Surrogate-model predictions

a Pt (100) (Fm-3m)/PtGe2 (101) (Pnnm) stack was studied in estimated r2SCAN+rVV10, where its work of separation equals 3.6 J/m². a TiNiSn (100) (F-43m)/Cu3TaTe4 (100) (P-43m) stack was studied in estimated r2SCAN+rVV10, where its work of separation equals 1.8 J/m². Within estimated r2SCAN+rVV10, a TaB (010) (Cmcm)/Ti2GaN (10-10) (P63/mmc) stack is found to have a work of separation of 3.7 J/m². Within estimated r2SCAN+rVV10, Fm-3m Ni(110) on C2/c Y2GeO5(110) (remark: this method failed a lab check: work of separation) is found to have a work of separation of 1.9 J/m². I4/mcm Pt3Ge(112) on Fm-3m Ir(110) was studied in estimated r2SCAN+rVV10, where its work of separation equals 4.4 J/m². a TiGe2 (010) (Fddd)/TaMoN (001) (P4/nmm) stack was studied in estimated r2SCAN+rVV10, where its work of separation equals 1.5 J/m². Within estimated r2SCAN+rVV10, a Pt3Si (11-1) (C2/m)/PdF4 (010) (Fdd2) stack (remark: this method failed a lab check: work of separation) is found to have a work of separation of 3.4 J/m². R-3m AgInO2(01-12) on F-43m YNiSb(110) was studied in estimated r2SCAN+rVV10, where its work of separation equals 1.5 J/m². a Nb (110) (Im-3m)/Cu2ZnGeS4 (110) (I-42m) stack was studied in estimated r2SCAN+rVV10 (remark: this method failed a lab check: work of separation), where its work of separation equals 2 J/m². Within estimated r2SCAN+rVV10, a TiGa3 (101) (I4/mmm)/Y2C (0001) (R-3m) stack is found to have a work of separation of 2.5 J/m². a Fe2B (001) (I4/mcm)/Yb3Si5 (10-11) (P-62m) stack was studied in estimated r2SCAN+rVV10, where its work of separation equals 3.1 J/m². a LaCrO3 (001) (Pnma)/NaMgF3 (001) (Pnma) stack was studied in estimated r2SCAN+rVV10, where its work of separation equals 2.1 J/m². Within estimated r2SCAN+rVV10, Ccce AuSn4(001) on C2/m Sr2Ru3O10(100) is found to have a work of separation of 1.4 J/m². Within estimated r2SCAN+rVV10, a Bi (01-12) (R-3m)/V3Si (110) (Pm-3n) stack is found to have a work of separation of 3 J/m². Within estimated r2SCAN+rVV10, a Ni3Si (100) (Pm-3m)/Ru2Si (100) (Pnma) stack is found to have a work of separation of 4.7 J/m². LiCl (110) with an Al (001) overlayer was studied in estimated r2SCAN+rVV10 (remark: this method failed a lab check: a work of adhesion's change between two substrates), where its work of separation equals 0.3 J/m².